## Y2AuGe (space group P4/mmm)
ML-DFT (r2SCAN) results
formation energy with SOC: -0.90 eV atom⁻¹

## BaScInS4 (space group Imma)
ML-DFT (r2SCAN) results
vibrational Helmholtz free energy at 200 K: 11.3 meV per atom